Estimates, from a fitted model

# ML-estimated index of refraction; ML-estimated Debye temperature [K]
Ca₄Zr₃TiO₁₂: 2.1, 603
P₂S₂O₉: 1.6, 382
LaLu₄Si₅BiO₁₉: 1.9, 435
CoSbSe₁.₈N₀.₂Br: 3.3, 176
YbGa₂IO₄: 2.0, 312
Sr₁₃As₈O₉: 2.8, 291
Rb₃NaFeBr₆: 1.7, 153
Pb₀.₇Ca₀.₃ClF: 1.9, 214
La₃CrWO₆Se₃: 2.6, 306
SeF2: 1.6, 178
Ga₀.₉₄Sc₀.₀₆N: 2.3, 608
Ba3Eu4O9: 2.0, 314
Al₀.₂₁Ga₁.₇₉O₃: 1.9, 575
AlH2NO5: 1.6, 498
LaCo₀.₈₄Fe₀.₁₆O₃: 2.6, 417
BaAgP₀.₉₅Sb₀.₀₅: 3.5, 258
Na2PtF6: 1.5, 271
Al₀.₂In₀.₈N: 2.6, 438
Ca(NH₃)₂Br₂: 1.7, 279
Co₃Sc₂O₆: 2.1, 534
Ba0.6Sr0.4SnF4: 1.7, 247
Sr3Cr2(GeO4)3: 1.9, 510
AgCl₀.₈I₀.₂: 2.1, 136
YZnSbO: 3.4, 262